# Neural-network predictions for known or invented materials

sodium tin fluoride NaSnF3 (R3c, no. 161) / ML-r²SCAN+SOC / magnitude of the conduction-band spin splitting 10 meV